At the ML-r2SCAN level, a crystalline Ti$_3$Hf/Al$_2$O$_3$ gate stack, interfacial oxygen 4.5 nm⁻² (remark: a learned potential made the glass; this method failed a lab check) shows an effective work function of 3.58 eV. According to ML-r2SCAN, a largely disordered Be$_3$Ni/HfO$_2$ gate stack, interfacial oxygen 4.5 nm⁻² (remark: a learned potential made the glass; this method failed a lab check) has an effective work function of 3.68 eV. According to ML-r2SCAN, an IrTa/HfSiO$_4$ gate stack (remark: a learned potential made the glass; this method failed a lab check) has an effective work function of 4.34 eV. According to ML-r2SCAN, a MoNb/HfO$_2$ gate stack (remark: a learned potential made the glass; this method failed a lab check) has an effective work function of 3.78 eV. According to ML-r2SCAN, a SnTa/HfSiO$_4$ gate stack, interfacial oxygen 7 nm⁻² (remark: a learned potential made the glass; this method failed a lab check) has an effective work function of 4.83 eV. According to ML-r2SCAN, a crystalline Sr$_3$WN$_4$/HfO$_2$ gate stack, interfacial oxygen 7 nm⁻² (remark: a learned potential made the glass; this method failed a lab check) has an effective work function of 3.97 eV. At the ML-r2SCAN level, a crystalline TiWC$_2$/ZrO$_2$ gate stack (remark: a learned potential made the glass; this method failed a lab check) shows an effective work function of 4.11 eV. According to ML-r2SCAN, a TlRu/HfO$_2$ gate stack (remark: a learned potential made the glass; this method failed a lab check) has an effective work function of 3.96 eV. At the ML-r2SCAN level, a BaCr/HfSiO$_4$ gate stack (remark: a learned potential made the glass; this method failed a lab check) shows an effective work function of 3.64 eV. At the ML-r2SCAN level, WSi3 on amorphous Al2O3 (remark: a learned potential made the glass; this method failed a lab check) shows an effective work function of 4.19 eV. According to ML-r2SCAN, a crystalline Sc$_3$Pd/HfO$_2$ gate stack, interfacial oxygen 4.5 nm⁻² (remark: a learned potential made the glass; this method failed a lab check) has an effective work function of 3.42 eV. At the ML-r2SCAN level, PbRh on amorphous SiO2 (remark: a learned potential made the glass; this method failed a lab check) shows an effective work function of 3.97 eV. According to ML-r2SCAN, a crystalline NbTaC$_2$/SiO$_2$ gate stack (remark: a learned potential made the glass; this method failed a lab check) has an effective work function of 4.00 eV. According to ML-r2SCAN, a Cr$_3$Mg/HfSiO$_4$ gate stack (remark: a learned potential made the glass; this method failed a lab check) has an effective work function of 3.76 eV. According to ML-r2SCAN, a crystalline Mo$_3$NbN$_4$/HfO$_2$ gate stack, interfacial oxygen 4.5 nm⁻² (remark: a learned potential made the glass; this method failed a lab check) has an effective work function of 4.95 eV. At the ML-r2SCAN level, a largely disordered Ta$_3$Sr/HfSiO$_4$ gate stack, interfacial oxygen 2 nm⁻² (remark: a learned potential made the glass; this method failed a lab check) shows an effective work function of 3.70 eV. At the ML-r2SCAN level, a Be$_3$Al/ZrO$_2$ gate stack (remark: a learned potential made the glass; this method failed a lab check) shows an effective work function of 3.66 eV. According to ML-r2SCAN, crystalline PtTa on amorphous SiO2 (remark: a learned potential made the glass; this method failed a lab check) has an effective work function of 4.45 eV. At the ML-r2SCAN level, a Mo$_3$Ru/Al$_2$O$_3$ gate stack (remark: a learned potential made the glass; this method failed a lab check) shows an effective work function of 4.08 eV. According to ML-r2SCAN, a crystalline WAlC$_2$/HfO$_2$ gate stack, interfacial oxygen 2 nm⁻² (remark: a learned potential made the glass; this method failed a lab check) has an effective work function of 4.02 eV. According to ML-r2SCAN, a SbW/ZrO$_2$ gate stack, interfacial oxygen 7 nm⁻² (remark: a learned potential made the glass; this method failed a lab check) has an effective work function of 4.76 eV. According to ML-r2SCAN, an OsTa/HfO$_2$ gate stack, interfacial oxygen 4.5 nm⁻² (remark: a learned potential made the glass; this method failed a lab check) has an effective work function of 4.31 eV. At the ML-r2SCAN level, a ZrTi/HfO$_2$ gate stack (remark: a learned potential made the glass; this method failed a lab check) shows an effective work function of 3.56 eV. According to ML-r2SCAN, an Ag$_3$Al/HfO$_2$ gate stack, interfacial oxygen 7 nm⁻² (remark: a learned potential made the glass; this method failed a lab check) has an effective work function of 4.79 eV. At the ML-r2SCAN level, Cu3Sr on amorphous Al2O3 (remark: a learned potential made the glass; this method failed a lab check) shows an effective work function of 3.36 eV. According to ML-r2SCAN, a Hf$_3$Be/HfO$_2$ gate stack (remark: a learned potential made the glass; this method failed a lab check) has an effective work function of 3.50 eV. According to ML-r2SCAN, a Mo$_3$Re/ZrO$_2$ gate stack (remark: a learned potential made the glass; this method failed a lab check) has an effective work function of 4.03 eV. At the ML-r2SCAN level, a largely disordered Cd/ZrO$_2$ gate stack (remark: a learned potential made the glass; this method failed a lab check) shows an effective work function of 3.88 eV. At the ML-r2SCAN level, a GaRu/Al$_2$O$_3$ gate stack (remark: a learned potential made the glass; this method failed a lab check) shows an effective work function of 4.03 eV. At the ML-r2SCAN level, a PtMo/SiO$_2$ gate stack (remark: a learned potential made the glass; this method failed a lab check) shows an effective work function of 4.56 eV. According to ML-r2SCAN, AuY on amorphous HfO2 with 7 O/nm² between them (remark: a learned potential made the glass; this method failed a lab check) has an effective work function of 3.76 eV. According to ML-r2SCAN, a crystalline Co$_3$IrN$_4$/Al$_2$O$_3$ gate stack, interfacial oxygen 4.5 nm⁻² (remark: a learned potential made the glass; this method failed a lab check) has an effective work function of 5.41 eV.